Neural-network predictions for materials that may not exist (not simulated directly)

LiY₃Ga₂ (space group P4/mmm) was studied in ML-r²SCAN, where its width of the photon-energy range with hyperbolic dispersion equals 0.000 eV.
HfTiInCo₂Pt (space group I4mm) was studied in ML-r²SCAN, where its imaginary part of the interband dielectric function at 1.25 eV equals 20.4.
C₈H₂₀I₂CoO₆ (space group P1̄) was studied in ML-r2SCAN+rVV10, where its inverse volume compressibility equals 13 GPa.
Within ML-r²SCAN, GdLuHg4TeSe (space group R3) is found to have a Fermi-level spin polarization magnitude of 2.7 %.
Within ML-r2SCAN+U, Rb₆AlCu₃Sb₂O₁₂ (space group C2/m) is found to have a mean-field transition temperature T_MF of 34 K.
Ag₄Zn₅Pd (space group Immm) was studied in ML-r²SCAN, where its average interband dielectric loss factor ε″ over the 800–2500 nm band equals 16.1.
Y₃BeCrS₇ (space group P6₃) was studied in ML-r2SCAN and HSE06, where its refraction index equals 2.57.
Within ML-HSE, Ni₁₈MoSO₂₄ (space group Pnnm) is found to have a sub-gap reflectivity R of 0.141.
NaSrCrSe₃ (space group Cmcm) was studied in ML-r2SCAN+rVV10 shifted to the HSE06 gap, where its static index of refraction (electronic only) equals 2.70.
Within ML-r²SCAN, Sc₂CuGe₂ (space group P4/mbm) is found to have a width of the photon-energy range with hyperbolic dispersion of 0.000 eV.
Mg₂₈Al₆Fe₃Rh₃ (space group Cm) was studied in ML-r²SCAN, where its mean sound speed equals 3.87 km s⁻¹.
Within ML-r2SCAN+rVV10, amorphous 30.7In₂O₃–58.8ZnO–10.5GeO₂ (mol%) (remark: a learned potential made the glass) is found to have an average cation coordination of 4.90.
Within ML-r2SCAN+rVV10 shifted to the HSE06 gap, C₈H₁₂ClNTe₆ (space group P1̄) is found to have a direct contribution to the absorption coefficient at 589 nm of 4.8 per μm.
Within ML-r²SCAN, ZrRhIrNi (space group Pmmm) is found to have a L* of 77.5.
Within ML-rev-vdW-DF2, Zr₂ScRhW₇Se₁₇ (space group Amm2) is found to have a N(E_F) of 0.264 per eV per atom.
Within ML-r²SCAN, Ba₂CoPd₃Sb₄ (space group P4̄m2) is found to have a figure of merit ρλ along the optimal transport axis of 18.0 ×10⁻¹⁶ Ω m².
C₁₀H₁₄FTe₅O₅ (space group P2₁) was studied in ML-r2SCAN+rVV10, where its energy separation between the two lowest conduction bands equals 0.02 eV.
ZnC₂H₄Te (space group Pnna) was studied in ML-r2SCAN+rVV10 and r2SCAN, where its intensity of the strongest infrared line equals 129 km/mol.
KNaTiF₆ (space group Pnma) was studied in ML-r2SCAN + SOC, where its energy separation of the spin-split valence bands equals 0.00 meV.
La₃V₄Cu₉Mo₂₆ (space group R3̄m) was studied in ML-r²SCAN, where its rms Fermi velocity ⟨v_F²⟩^(1/2) equals 2.86 ×10⁵ m/s.
Ca₂SnP₃IrRh (space group Fmm2) was studied in ML-r²SCAN, where its electrical resistivity times electron MFP equals 24.1 ×10⁻¹⁶ Ω m².
Within ML-r²SCAN, La₈TiSe₄S₃ (space group R3̄m) is found to have an imaginary part of the interband dielectric function at 1.25 eV of 13.6.
Within ML-r²SCAN, Y₂Si₄Ru (space group Pmmn) is found to have a compressional wave velocity of 6.32 km s⁻¹.
Within ML-r2SCAN+rVV10 and r2SCAN, MgLa2Te4 (space group Pmm2) is found to have a largest thickness-shear coupling k² of 3.6 %.